Estimates for ideal, clean interfaces

Within ML-estimated r2SCAN+rVV10, the Pm-3m PdCu3(111)/Pbca ZnAs(001) interface (remark: this method failed a lab check: work of separation) is found to have a work per unit area to separate the interface into two free surfaces of 1.94 J m-2.
Within ML-estimated r2SCAN+rVV10, the Im-3m Nb(110)/Cmce CoGe2(201) interface is found to have a work per unit area to separate the interface into two free surfaces of 3.94 J m-2.
Within ML-estimated r2SCAN+rVV10, the I4/mmm WSi2(101)/Fm-3m Co(100) interface is found to have a work per unit area to separate the interface into two free surfaces of 4.06 J m-2.
the NbO(110) (niobium monoxide type)/Au(001) interface was studied in ML-estimated r2SCAN+rVV10 (remark: this method has passed no lab check, and failed one on pairs that react), where its reversible work per unit area to separate the interface into two free surfaces equals 2.6 J m-2.
Within ML-estimated r2SCAN+rVV10, the I4/mmm Sr4As2O(001)/P42/nmc HfO2(100) interface is found to have a work per unit area to separate the interface into two free surfaces of 0.89 J m-2.
Within ML-estimated r2SCAN+rVV10, P63/mmc Ti2AlC(0001) on I4/mcm Cr5B3(101) is found to have a work per unit area to separate the interface into two free surfaces of 5.23 J m-2.
Within ML-estimated r2SCAN+rVV10, the F-43m AlP(110)/Pnma LaCrO3(001) interface is found to have a work per unit area to separate the interface into two free surfaces of 2.25 J m-2.
Within ML-estimated r2SCAN+rVV10, the P63/mmc ScTe(10-10)/P-6m2 NbN(10-11) interface is found to have a work per unit area to separate the interface into two free surfaces of 1.67 J m-2.
the Fm-3m Ir(111)/C2/c Pd5B2(100) interface was studied in ML-estimated r2SCAN+rVV10, where its work per unit area to separate the interface into two free surfaces equals 3.89 J m-2.
the I41md TaAs(103)/P6/mmm HfB2(10-11) interface was studied in ML-estimated r2SCAN+rVV10, where its work per unit area to separate the interface into two free surfaces equals 2.5 J m-2.
Within ML-estimated r2SCAN+rVV10, the Pm-3m YbHg(110)/P-421c Pd4Se(100) interface is found to have a work per unit area to separate the interface into two free surfaces of 3.3 J m-2.
the Fm-3m TiN(100)/P63/mmc TaS2(0001) interface was studied in ML-estimated r2SCAN+rVV10, where its work per unit area to separate the interface into two free surfaces equals 1.68 J m-2.